Estimated by a model fitted to DFT

{"compound": "hexagonal Co (0001)/hexagonal MoC (11-20) interface", "method": "ML-estimated r2SCAN+rVV10", "work per unit area to separate the interface into two free surfaces [J m-2]": 4.18}
{"compound": "cubic BP (100)/orthorhombic CuSbS₂ (001) interface", "method": "ML-estimated r2SCAN+rVV10", "work per unit area to separate the interface into two free surfaces [J m-2]": 1.61}
{"compound": "tetragonal CoSn₂ (110)/tetragonal W₂B (101) interface", "method": "ML-estimated r2SCAN+rVV10", "work per unit area to separate the interface into two free surfaces [J m-2]": 3.4}
{"compound": "P6/mmm YSi2(10-11) on Pm-3m Ti3InN(100)", "method": "ML-estimated r2SCAN+rVV10", "work per unit area to separate the interface into two free surfaces [J m-2]": 2.48}
{"compound": "tetragonal YSi₂ (101)/tetragonal CsAgO (110) interface", "method": "ML-estimated r2SCAN+rVV10", "remark": "this method failed a lab check: work of separation", "work per unit area to separate the interface into two free surfaces [J m-2]": 1.06}
{"compound": "Be(0001) on Sr-ended SrVO3(001) (cubic perovskite structure)", "method": "ML-estimated r2SCAN+rVV10", "remark": "this method has passed no lab check, and failed one on pairs that react", "reversible work per unit area to separate the interface into two free surfaces [J m-2]": 1.09}
{"compound": "cubic YP (100)/cubic KBr (100) interface", "method": "ML-estimated r2SCAN+rVV10", "remark": "this method failed a lab check: work of separation", "work per unit area to separate the interface into two free surfaces [J m-2]": 0.27}
{"compound": "rhombohedral Bi₄Se₃ (0001)/CsCl-type HoHg (100) interface", "method": "ML-estimated r2SCAN+rVV10", "work per unit area to separate the interface into two free surfaces [J m-2]": 2.82}
{"compound": "β-Mo₂N (001)/rhombohedral CuAlO₂ (11-20) interface", "method": "ML-estimated r2SCAN+rVV10", "remark": "this method failed a lab check: work of separation", "work per unit area to separate the interface into two free surfaces [J m-2]": 1.78}
{"compound": "oP₁₀-CrB₄ (100)/orthorhombic Gd₃GaO₆ (110) interface", "method": "ML-estimated r2SCAN+rVV10", "remark": "this method failed a lab check: work of separation", "work per unit area to separate the interface into two free surfaces [J m-2]": 2.35}
{"compound": "hexagonal Ta₂GaC (0001)/orthorhombic CaBr₂ (010) interface", "method": "ML-estimated r2SCAN+rVV10", "remark": "this method failed a lab check: work of separation", "work per unit area to separate the interface into two free surfaces [J m-2]": 0.9}
{"compound": "1T'-MoTe₂ (001)/tetragonal ScVO₄ (100) interface", "method": "ML-estimated r2SCAN+rVV10", "remark": "this method failed a lab check: work of separation", "work per unit area to separate the interface into two free surfaces [J m-2]": 0.37}